# ML estimates for real and hypothetical materials

Task: estimate the ML-r2SCAN result for Y12MgGa2Ag3 [P-3m1].
Answer: intraband plasma frequency 1.55 eV

Q: What does ML-r2SCAN give for GaSc2Zn3 [#12]?
A: The intraband plasma frequency is 3.70 eV.

Q: What does ML-r2SCAN give for Ca5Pd2Pt [#140]?
A: The intraband plasma frequency is 2.56 eV.

Q: What does ML-r2SCAN give for Au4In4Pd9Pt3Sr4 [#8]?
A: The intraband plasma frequency is 3.60 eV.

Task: estimate the ML-r2SCAN result for Co3Ni3S8 [#49].
Answer: intraband plasma frequency 1.98 eV

Task: estimate the ML-r2SCAN result for Er3Ge3Pd4PtSi2 [#35].
Answer: intraband plasma frequency 3.70 eV

Q: What does ML-r2SCAN give for CuFe3Pt4Y2 [#115]?
A: The intraband plasma frequency is 3.28 eV.

Q: What does ML-r2SCAN give for CaSc2Ni [Cmcm]?
A: The intraband plasma frequency is 2.44 eV.

Q: What does ML-r2SCAN give for CuAu4ZnAl2 [P63/mmc]?
A: The intraband plasma frequency is 7.05 eV.

Task: estimate the ML-r2SCAN result for Co6Ga2Y3 [#229].
Answer: intraband plasma frequency 2.11 eV

Task: estimate the ML-r2SCAN result for Be10Co2Ir3Ni3 [#119].
Answer: intraband plasma frequency 4.18 eV

Q: What does ML-r2SCAN give for Ga2Hf2Sn [#15]?
A: The intraband plasma frequency is 3.19 eV.

Task: estimate the ML-r2SCAN result for As3Pd10Te3 [#37].
Answer: intraband plasma frequency 2.89 eV

Q: What does ML-r2SCAN give for AlIrPd2 [#139]?
A: The intraband plasma frequency is 4.69 eV.

Q: What does ML-r2SCAN+rVV10 give for BaCa2Fe2C3 [Imm2]?
A: The intraband plasma frequency is 1.57 eV.

Q: What does ML-r2SCAN give for Mg8Sc3V2Zn7Pd32 [P21/c]?
A: The intraband plasma frequency is 2.61 eV.

Q: What does ML-r2SCAN give for CoTl3 [Pm-3m]?
A: The intraband plasma frequency is 3.49 eV.

Task: estimate the ML-r2SCAN result for Au2RhSr6 [#162].
Answer: intraband plasma frequency 2.32 eV

Q: What does ML-r2SCAN give for CGeSc2 [#194]?
A: The intraband plasma frequency is 4.81 eV.

Q: What does ML-r2SCAN give for TiSiP [P4/nmm]?
A: The intraband plasma frequency is 4.72 eV.

Task: estimate the ML-r2SCAN result for Ca3CoGa3Ge2 [P-62m].
Answer: intraband plasma frequency 2.74 eV

Q: What does ML-r2SCAN give for ScY5Zn6 [#65]?
A: The intraband plasma frequency is 3.57 eV.

Q: What does ML-r2SCAN give for B4CaRh6Y [#47]?
A: The intraband plasma frequency is 3.72 eV.

Q: What does ML-r2SCAN give for Ni9Rh2V [#123]?
A: The intraband plasma frequency is 3.71 eV.

Task: estimate the ML-r2SCAN result for MgZrSc2Rh2O4 [P4/mmm].
Answer: intraband plasma frequency 4.64 eV

Task: estimate the ML-r2SCAN result for In3Nb5O [#193].
Answer: intraband plasma frequency 2.53 eV

Q: What does ML-r2SCAN give for HfMoPtTi [#99]?
A: The intraband plasma frequency is 4.36 eV.

Task: estimate the ML-r2SCAN result for Al3C3Mn4W2 [#15].
Answer: intraband plasma frequency 2.14 eV

Q: What does ML-r2SCAN give for CoCu5Tl4 [P4/mmm]?
A: The intraband plasma frequency is 5.53 eV.

Task: estimate the ML-r2SCAN result for V2Zn2Ir3Ru5Rh4 [Pmmm].
Answer: intraband plasma frequency 4.73 eV

Task: estimate the ML-r2SCAN result for CoFeGaTa [#216].
Answer: intraband plasma frequency 3.44 eV

Task: estimate the ML-r2SCAN result for Ag9Cu24PdPt2 [#187].
Answer: intraband plasma frequency 6.22 eV